Approximate values from a learned model for known or invented materials:

formula	symmetry	system	functional	remark	result
BiOCl	P4/nmm	hydrogen in an interstitial position, in the growth that favours it most	ML-r2SCAN+rVV10 with HSE06 band edges	further charges may be stable	formation energy with Fermi level in mid gap 0.6 eV
Mg3MnS4	P-43m	manganese on the magnesium site, in the growth that favours it most	ML-r2SCAN+rVV10 with HSE06 band edges	further charges may be stable	formation energy with Fermi level in mid gap -0.1 eV
alpha-Mg2GeO4	-	cobalt dopant on a magnesium site	an ML model of the study of a defect (r2SCAN, against HSE06's band edges)	further charges may be stable	defect's formation energy in mid-gap, under the growth that favours it 0.2 eV
Mg20Te15S3O2	P-1	bromine dopant on a sulfur site, in the growth that favours it most	ML-r2SCAN+rVV10 with HSE06 band edges	further charges may be stable	formation energy with Fermi level in mid gap -0.4 eV